# Output of a DFT surrogate for materials that may not exist

## Li2MgHfNb2Te3O18 (P3)
ML-r2SCAN results
remark: without LO-TO splitting
highest optical phonon frequency at Γ: 864 cm⁻¹

## Sr₄ScO₅ (P1̄, no. 2)
ML-r2SCAN results
remark: without LO-TO splitting
highest optical phonon frequency at Γ: 480 cm⁻¹

## Cs₃LaBe₄Au₄S₈ (C2/c, no. 15)
ML-r²SCAN+rVV10 results
remark: without LO-TO splitting
highest optical phonon frequency at Γ: 636 cm⁻¹

## CrVO₄ (Cmcm, no. 63)
ML-r2SCAN results
remark: without LO-TO splitting
highest optical phonon frequency at Γ: 939 cm⁻¹

## Na₃BeF₅ (I4/mcm, no. 140)
ML-r2SCAN results
remark: without LO-TO splitting
highest optical phonon frequency at Γ: 892 cm⁻¹

## Zr6Ru3Pt3O23 (C2/m)
ML-r²SCAN+rVV10 results
remark: without LO-TO splitting
highest optical phonon frequency at Γ: 760 cm⁻¹

## NaH (Fm3̄m, no. 225)
ML-r²SCAN+rVV10 results
remark: without LO-TO splitting
highest optical phonon frequency at Γ: 535 cm⁻¹

## Sr₉Ca₂HfO₁₃ (Imm2, no. 44)
ML-r²SCANh results
remark: without LO-TO splitting
highest optical phonon frequency at Γ: 543 cm⁻¹